Estimated by a model fitted to DFT

cubic Th(111) on top of rhombohedral BaSiF₆(112̄0) | ML-r²SCAN+rVV10 (remark: this method failed a lab check: work of separation) | work of separation per unit area 0.65 J/m2
F-43m BeS(110) on P63mc AlN(11-20) | ML-r²SCAN+rVV10 | work of separation per unit area 0.83 J/m2
hexagonal CrSb(0001) on top of cubic NiAl(111) | ML-r²SCAN+rVV10 | work of separation per unit area 4.65 J/m2
cubic K₂SnCl₆(100) on top of orthorhombic SrCaSn(100) | ML-r²SCAN+rVV10 | work of separation per unit area 1.1 J/m2
cubic Pb(100) on top of cubic Pd(111) | ML-r²SCAN+rVV10 | work of separation per unit area 2.82 J/m2
hexagonal LaZn₅(101̄0) on top of tetragonal Ta₃B₂(111) | ML-r²SCAN+rVV10 | work of separation per unit area 3.87 J/m2
orthorhombic AgCu₂PS₄(010) on top of tetragonal ZrO₂(101) | ML-r²SCAN+rVV10 | work of separation per unit area 0.7 J/m2
tetragonal TaRu(110) on top of cubic TmAu(111) | ML-r²SCAN+rVV10 | work of separation per unit area 3.25 J/m2
hexagonal TaGe₂(101̄0) on top of monoclinic LaNbO₄(110) | ML-r²SCAN+rVV10 (remark: this method failed a lab check: work of separation) | work of separation per unit area 1.56 J/m2
Mo(110)–Al-ended Nb₂AlC(0001) interface | ML-r²SCAN+rVV10 (remark: this method has passed no lab check, and failed one on pairs that react) | interface separation energy 4.36 J/m2
tetragonal Ta₂B(101) on top of hexagonal Hf(101̄1) | ML-r²SCAN+rVV10 | work of separation per unit area 4.34 J/m2
Pm-3m VTc(110) on P-3m1 Ta2C(01-11) | ML-r²SCAN+rVV10 | work of separation per unit area 4.62 J/m2